Surrogate-model predictions

* α-Al2O3, F on O's site next to Fe on Al's site: surrogate HSE06 Fermi-level-dependent binding energy at mid-gap 0.65 eV
* monoclinic HfO2, nearest-neighbor pair of an extra, interstitial Mn atom and a Na atom occupying a Hf site: surrogate HSE06 binding energy in the neutral charge state 7.29 eV
* 3C-SiC, Lu(Si) diffusing via V(Si) [0]: ML-estimated HSE06 energy barrier for diffusion (excluding formation) 5.35 eV